Learned estimates of DFT results for materials that may not exist

Ta-Ga compound TaGa$_{2}$ in P6/mmm, no. 191, (11$\bar{2}$1) surface by ML-DFT-r2SCAN -> work function 4.4 eV
Pt$_{5}$TeSe$_{3}$ in P3m1, no. 156, (01$\bar{1}$4) surface by ML-DFT-r2SCAN -> work function 5.1 eV
LiMgIrSb in F-43m, (100) surface by ML-r2SCAN+rVV10 -> work function 3.6 eV
Ba$_{3}$LaO$_{4}$ (barium lanthanum oxide) in P4/mmm, no. 123, (110) surface by ML-r2SCAN+rVV10 -> work function 2.6 eV
Rh3Fe in Pm-3n, (321) surface by ML-r2SCAN+rVV10 -> work function 4.7 eV
LaNi4Si in Pnma, (015) surface by ML-DFT-r2SCAN -> work function 3.6 eV
Sr-Ir-Cu compound Sr$_{2}$IrCu$_{3}$ in R$\bar{3}$m, no. 166, (11$\bar{2}$0) surface by ML-DFT-r2SCAN -> work function 2.9 eV
BeRh2Se2 in P-3m1, (0001) surface by ML-DFT-r2SCAN -> work function 5.4 eV
Sr-Cr-Pt-Au compound Sr$_{3}$Cr$_{2}$Pt$_{11}$Au$_{7}$ in I4/mmm, no. 139, (111) surface by ML-DFT-r2SCAN -> work function 4.2 eV
Na$_{2}$GdN (sodium gadolinium nitride) in Cmcm, no. 63, (150) surface by ML-DFT-r2SCAN -> work function 2.6 eV
Sr6ZnGa2 in Immm, (011) surface by ML-DFT-r2SCAN -> work function 2.7 eV
Ti$_{6}$BiSb (titanium bismuth antimonide) in P1, no. 1, (010) surface by ML-DFT-r2SCAN -> work function 3.8 eV
RhTiPt in P4/nmm, (100) surface by ML-r2SCAN+rVV10 -> work function 4.2 eV
Th-V-Re compound Th$_{2}$VRe$_{3}$ in R$\bar{3}$m, no. 166, (0001) surface by ML-DFT-r2SCAN -> work function 2.6 eV
AgSb2TeS3 in R-3m, (10-14) surface by ML-DFT-r2SCAN -> work function 5.0 eV
Li-Rh-Bi compound LiRh$_{3}$Bi$_{4}$ in P4/mmm, no. 123, (112) surface by ML-DFT-r2SCAN -> work function 4.1 eV
PtSe (platinum selenide) in R$\bar{3}$m, no. 166, (10$\bar{1}$4) surface by ML-vdW-DF-cx -> work function 5.3 eV
Mg4Rh2In5 in P2/m, (10-2) surface by ML-DFT-PBEsol -> work function 4.0 eV
V-Rh-Pb compound VRhPb in P4/nmm, no. 129, (100) surface by ML-DFT-r2SCAN -> work function 4.0 eV
Ge$_{2}$Al in I4/mcm, no. 140, (103) surface by ML-DFT-r2SCAN -> work function 4.5 eV
Y-Ni-Sn compound Y$_{2}$Ni$_{2}$Sn in Immm, no. 71, (100) surface by ML-DFT-r2SCAN -> work function 2.8 eV
ThAlFe2Si7C in Cm, (100) surface by ML-DFT-PBEsol -> work function 4.4 eV
BaB$_{4}$ (barium boride) in I4/mmm, no. 139, (001) surface by ML-DFT-r2SCAN -> work function 2.0 eV
Zr3MgO in Cmcm, (010) surface by ML-DFT-r2SCAN -> work function 3.6 eV